These calculated values have been blurred a little, so none is exact

Compound	Symmetry	System	Theory	Remark	Result
zinc-blende SiGe	F-43m	single As atom replacing Si with H at an interstitial site as its nearest neighbour, an ordered alloy	approximate HSE06	As_Si–H_i(0) can rearrange into a lower defect; As_Si–H_i can rearrange into a lower defect	transition level above valence band (+2/0) 0.67 eV
4H-SiC	-	Mg_Si-O_i pair	approximate HSE06	-	fixed-charge binding energy (q = -1) 1.88 eV
bulk hexagonal BN	-	nearest-neighbour configuration of C on the N sublattice and Mg at a site normally held by B	approximate HSE06	C_N–Mg_B(-1) has rearranged away from the named sites	binding energy (positive if they attract) (C_N(0) + Mg_B(-1) → C_N–Mg_B(-1)) 0.57 eV
monoclinic ZrO2	P21/c	single Sc atom replacing Zr with substitutional Sc on the Zr site as its nearest neighbour	approximate HSE06	-	binding energy (positive if they attract) (Sc_Zr(-1) + Sc_Zr(-1) → Sc_Zr–Sc_Zr(-2)) -0.03 eV
A-type La2O3	-	substitutional Al on the La site as a nearest neighbour of substitutional N on the O site	approximate HSE06	the host may rearrange around N_O(+2)	reaction energy gain for Al_La(0) + N_O(+2) → Al_La–N_O(+2) 0.5 eV
ZnTe	F-43m	N at a site normally held by Te in the first coordination shell of Al on the Zn sublattice	approximate HSE06	-	binding energy with pair and constituents neutral 2.89 eV
alpha-Al2O3	R-3c	F_O-Mg_Al complex	approximate HSE06	-	binding energy (positive if they attract) (Fermi level at the conduction band's bottom) -0.09 eV
LiTaO3	R3c	vacancy-mediated F diffusion, rhombohedral, on O's site, paired with a vacancy of O, charge +1	approximate r2SCAN	-	migration barrier (at least along [1 2 -1]) 2.41 eV
wurtzite ZnO	-	S_O substitution beside copper in place of one zinc atom	approximate HSE06	Cu_Zn–S_O can rearrange into a lower defect	binding energy evaluated at the conduction band's bottom 0.29 eV
HfO2	Pca21	first-neighbour pair formed by a single Ti atom replacing Hf and Zr on the Hf sublattice	approximate HSE06	-	transition level for -1/-2 relative to the VBM 5.2 eV
zinc-blende AlAs	F-43m	complex of a H atom at an interstitial site and a H interstitial	approximate HSE06	-	binding energy for E_F pinned at mid-gap 2.06 eV
α-quartz SiO2	-	nearest-neighbour configuration of substitutional S on the O site and C on the Si sublattice	approximate HSE06	C_Si–S_O can rearrange into a lower defect	binding energy (positive if they attract) (Fermi level at mid-gap) 1.04 eV
β-Ga2O3	-	Al in interstitial configuration, q = +3	approximate r2SCAN	-	migration barrier (along [0 0 1]) 0.69 eV
silicon	-	Au at a Si site paired with a H_i interstitial	approximate HSE06	-	fixed-charge binding energy (q = +1) 1.06 eV
zinc-blende ZnS	-	chlorine at a sulfur site next to a V_S vacancy	approximate HSE06	the host may rearrange around Cl_S–v_S(0)	binding energy (positive if they attract) (between neutral defects) 1.03 eV
zinc-blende InP	F-43m	complex of a single Be atom replacing In and a single Si atom replacing In at nearest-neighbour separation	approximate HSE06	-	pair binding energy (Be_In(-1) + Si_In(+1) → Be_In–Si_In(0)) 0.44 eV
molybdenite (MoS2)	P63/mmc	H at an interstitial site with a single Cl atom replacing S as its nearest neighbour	approximate HSE06	-	position of the 0/-1 level above the VBM 1.52 eV
cassiterite (SnO2)	-	Al at a site normally held by Sn directly beside Al at a site normally held by Sn	approximate HSE06	-	thermodynamic -1/-2 level above the valence band 1.29 eV
wurtzite GaN	P63mc	substitutional Sc on the Ga site directly beside a single Cd atom replacing Ga	approximate HSE06	-	binding energy of the pair in charge state 0 -0.46 eV
hafnon, HfSiO4	-	hydrogen atom at an interstitial site beside a titanium atom occupying a hafnium site	approximate HSE06	-	energy gain upon Ti_Hf(-2) + H_i(-1) → Ti_Hf–H_i(-3) -0.18 eV
beta-Si3N4	P63/m	Al_Si-Si_N pair	approximate HSE06	-	binding energy of the +2 complex 2.34 eV
cubic Sc2O3	-	complex of aluminum on the scandium site and aluminum in place of one scandium atom	approximate HSE06	-	0/-1 level, VBM-referenced 5.11 eV
wurtzite AlN	P63mc	Ti-on-Al substitution adjacent to S on the N sublattice	approximate HSE06	-	fixed-charge binding energy (q = +1) 0.42 eV
bixbyite In2O3	-	carbon replacing an oxygen atom next to a tin atom occupying an indium site	approximate HSE06	-	binding energy of the pair in charge state 0 0.26 eV